Estimates, from a fitted model

# ML-estimated Debye temperature Θ_D [K]; ML-estimated heat conductivity [W/(m K)]; ML-estimated modulus of compression [GPa]; ML-estimated formation enthalpy [eV/atom]
Al0.1Fe1.9NiO4 = 550, 8.1, 189, -1.68
Hg2Cr2Ca = 220, 10.0, 64, -0.11
Pd4MgYb = 240, 24.9, 132, -0.71
Rh2YSiC = 360, 15.4, 177, -0.85
AsCuAgO4 = 290, 1.75, 64, -1.03
P-3m1 Zn3Cr1.98O0.02 = 360, 11.1, 104, -0.04
S0.9Se0.1 = 180, 1.69, 10.0, -0.02
BaPt2Al2 = 220, 15.5, 82, -0.94
Fe0.96Ni0.04As = 410, 3.63, 120, -0.23
Rh6Cd2Y3 = 280, 37.2, 134, -0.62
Cu1.96S0.97Se0.03 = 250, 0.94, 86, -0.27
SrGa0.3Al0.7Ge = 280, 11.0, 50, -0.55
CNi2O6Sr2 = 430, 2.76, 101, -2.19
MgCaBaP2 (Cmc21, No. 36) = 330, 1.67, 46.5, -1.21
Y0.25Nd0.75MnSi (Pnma, No. 62) = 340, 2.75, 84, -0.64
Ta0.44BW0.56 = 540, 42.8, 333, -0.62
LiGe2Cl9 = 170, 0.97, 10.4, -1.24
CoKBr3 = 150, 0.92, 17.1, -1.25
Re2.12Si3Mo2.88 = 380, 12.5, 264, -0.37
InBaSe3 = 190, 0.59, 36.5, -1.35
MnEuAsO = 260, 3.09, 65, -1.85
RuY2Si6 = 470, 12.2, 114, -0.64
Zn8Sc5 = 370, 25.1, 87, -0.44
Re0.65B0.35 = 440, 29.1, 404, -0.24
PdCa2Si3 = 380, 16.7, 70, -0.66
RhAlCr2 = 490, 16.1, 171, -0.40
Sn13Rb = 170, 16.7, 40.4, -0.10
RhHoGe3 = 280, 14.6, 107, -0.71
Nd2LiTe9 = 180, 10.0, 37.1, -0.90
SnH6C6SO6 = 250, 1.63, 15.9, -0.65
Tl0.97Na0.03CuZrSe3 = 180, 0.74, 38.3, -0.96
EuOs2As1.37Sn0.63 = 210, 7.3, 76, -0.43